The numbers that follow are not calculations or measurements: all are machine-learned estimates of what the specified method would give. Some random noise has been added.

Density functional theory with estimated HSE puts the complex binding energy (positive = bound) for neutral pair from neutral constituents for As_{Si}-O_{Ge} in zinc-blende Si0.5Ge0.5 (atomically ordered alloy) at 1.4 eV.
Density functional theory with estimated HSE puts the binding energy (positive if they attract) (between neutral defects) for Si on Ge's site next to interstitial Ti in diamond-cubic Ge (Fd-3m) at about 0.47 eV.
With estimated HSE, the pair binding energy (neutral defects, isolated defects minus complex) for the sulfur-niobium pair (S_i–Nb_i) in zinc-blende Si0.5Ge0.5 (#216, ordered alloy structure) is 0.7 eV.
The entry for Pt_Ge-Ta_i in zinc-blende SiGe (an ordered alloy) records the estimated HSE binding energy (positive if they attract) (between neutral defects) as 2.0 eV.
Property: trapping energy (energy released when the neutral cluster binds one more neutral interstitial); system: the niobium interstitial attached to a cluster of two In substituted next to a vacancy in Ge; estimated HSE value: 2.3 eV.
In the case of interstitial Au next to interstitial B in diamond-cubic Ge (Fd-3m), the binding energy (positive if they attract) (between neutral defects) from estimated HSE is 1.5 eV.
For a C–F defect pair (C_Ge–F_Ge) in zinc-blende SiGe (No. 216, alloy in an ordered configuration), the pair binding energy (neutral defects, positive = bound) expected from estimated HSE is 0.92 eV.
Estimated binding energy of the added interstitial for nitrogen at an interstitial site added to the dopant-decorated vacancy Mg3V in Ge (remark: all defects neutral) (estimated HSE): about 5.12 eV.
Estimated HSE predicts the stepwise interstitial binding energy for the complex formed when a single scandium interstitial joins the vacancy-dopant cluster SeV in elemental silicon (remark: all defects neutral) to be about 3.3 eV.
